At the ML-r2SCAN+rVV10 level, an orthorhombic Al$_2$Br$_6$Cl$_7$Sn(111) slab in Pmn2$_1$, #31 shows a γ$_{surf}$ of 0.1 J m-2.

According to ML-HSE06+D3, monoclinic GeHfS$_3$ in P2$_1$/m, #11 has an estimated band-gap energy of 1.1 eV.